Learned estimates of DFT results for known or invented materials (not calculations):

Compound & Symmetry & Theory & Real part ε1 of the complex permittivity for 633 nm light \\
\hline
Y6Al23Sb & Fm-3m, #225 & ML-DFT (r2SCAN) & -10.2 \\
Pd5Cu2Ca & I4/mmm, #139 & ML-DFT (r2SCAN) & -5.1 \\
Zr3Pd12Hg & P4/mmm & ML-DFT (r2SCAN) & 18.3 \\
Cu2IrZn & F-43m, #216 & ML-DFT (r2SCAN) & -6.8 \\
Ca2Y3Ni2Sn3Au & Cmmm, #65 & ML-DFT (r2SCAN) & 1.8 \\
Ir5Zr3 & Cmmm, #65 & ML-DFT (r2SCAN) & 7.4 \\
Rh5In2Si & Pbam, #55 & ML-DFT (r2SCAN) & -5.0 \\
Ca2PdSi3 & I4/m & ML-DFT (r2SCAN) & 6.4 \\
MgFe2Co & F-43m, #216 & ML-DFT (r2SCAN) & -6.2 \\
CaMgPd & Pnma & ML-DFT (r2SCAN) & -12.2 \\
Al2BiTe & Cmcm & ML-r2SCAN+rVV10 & 10.8 \\
TiCu4Ir5 & P4/mmm, #123 & ML-DFT (r2SCAN) & -6.6 \\
Pt7InSi2 & I4/mmm, #139 & ML-DFT (r2SCAN) & -4.4 \\
Yb2Zr4NiPd & Cmcm, #63 & ML-DFT (r2SCAN) & -4.2 \\
Ta3Zn & Pmma, #51 & ML-DFT (r2SCAN) & -2.5 \\
CrCo2Au & P4/mmm, #123 & ML-DFT (r2SCAN) & -4.3 \\
In2SnTe & Pmma & ML-DFT (r2SCAN) & 8.7 \\
NiRh3As2 & Ibam, #72 & ML-DFT (r2SCAN) & 5.6 \\
La2ScCu3 & P4/mmm & ML-DFT (r2SCAN) & -3.0 \\
Zr3TiNb3Ga8 & I4/mmm, #139 & ML-DFT (r2SCAN) & 4.0 \\
LaZnAuIn2 & P4/nmm, #129 & ML-DFT (r2SCAN) & -2.9 \\
Hf2Al14Cu3Au14O7 & R-3m, #166 & ML-DFT (r2SCAN) & -3.3 \\
TiRhPdPt & Pmmm, #47 & ML-DFT (r2SCAN) & 9.1 \\
Mg5Au4Ga4 & I4/m, #87 & ML-DFT (r2SCAN) & -25.2 \\